These calculated values have been blurred a little, so none is exact

compound, space group, system, theory, remark, result
elemental silicon (Si), -, "diffusion of interstitial Be, charge state +2", approximate r2SCAN meta-GGA, "The lowest form's or the saddle's largest moves, in the smaller cell and then in HSE06, add up to over 0.8 Å, so HSE06's value is less sure", migration barrier for 3D percolation 0.21 eV
fluorite-type calcium difluoride, -, "diffusion of interstitial In, charge state +1", approximate r2SCAN meta-GGA, "r2SCAN's barrier changed by -0.34 eV from the smaller supercell to the larger, so it may not be converged in the cell's size", migration barrier for 3D percolation 1.71 eV
SiC, P63mc, "H migration by the interstitial mechanism, 4H, charge -1", approximate HSE06 hybrid DFT, -, migration barrier in the (0 0 1) plane 2.8 eV
bixbyite scandium sesquioxide, -, "diffusion of interstitial W, charge state +2, unpaired electrons: 2", approximate r2SCAN meta-GGA, -, migration barrier for 3D percolation 2.65 eV
gallium mononitride (GaN), -, "diffusion of interstitial Ge, charge state +4", approximate r2SCAN meta-GGA, "In r2SCAN a form with the displaced host atom further from the guest, or the host further rearranged, lies up to 0.5 eV below the lowest compact form", migration barrier in the (0 0 1) plane 1.56 eV
titanium(III) nitride (TiN), -, diffusion of interstitial B, approximate r2SCAN meta-GGA, -, migration barrier for 3D percolation 1.06 eV
corundum aluminum(III) oxide, -, "diffusion of interstitial As, charge state +5", approximate HSE06 hybrid DFT, "r2SCAN's barrier changed by +0.56 eV from the smaller supercell to the larger, so it may not be converged in the cell's size", migration barrier for 3D percolation 4.76 eV
β-gallium sesquioxide, -, "diffusion of interstitial Fe, charge state +3, unpaired electrons: 5", approximate r2SCAN meta-GGA, -, energy barrier for migration along [0 1 0] 0.73 eV
AlAs, F-43m, "Te migration by the vacancy mechanism, zinc-blende, on As's site, paired with a vacancy of As, charge 0", approximate r2SCAN meta-GGA, -, migration barrier for 3D percolation 2.63 eV
cadmium(II) telluride (CdTe), -, "diffusion of interstitial Zn, charge state +2", approximate r2SCAN meta-GGA, -, migration barrier for 3D percolation 0.52 eV
ZrO2, P21/c, "Ge migration by the interstitial mechanism, monoclinic, charge +4", approximate r2SCAN meta-GGA, -, migration barrier in the (1 0 0) plane 2.58 eV
tetragonal tin(II) oxide, -, "diffusion of interstitial Zr, charge state +2", approximate r2SCAN meta-GGA, "In r2SCAN a form with the displaced host atom further from the guest, or the host further rearranged, lies up to 0.6 eV below the lowest compact form; The lowest form's or the saddle's largest moves, in the smaller cell and then in HSE06, add up to over 0.8 Å, so HSE06's value is less sure", migration barrier in the (0 0 1) plane 2.09 eV